Estimates, from a fitted model

InBiCa has an ML-estimated θ_D of 148 K at room temperature. Gd2YIO4 has an ML-estimated atomic volume of 18.38 Å³ at room temperature. LaSiSbO6 (P312) has an ML-estimated static relative permittivity of 15 at room temperature. Ti6I2O11 has an ML-estimated Young's modulus of 96 GPa at room temperature. CH5N2SnF3 has an ML-estimated electron affinity of 2.4 eV at room temperature. Mg3N1.96C0.04 has an ML-estimated band gap E_g of 2.82 eV at room temperature. Zr0.4Ta1.6N3.03O0.12 has an ML-estimated band gap E_g of 1.95 eV at room temperature. Fe8MnC3O11 has an ML-estimated formation enthalpy of -1.39 eV/atom at room temperature.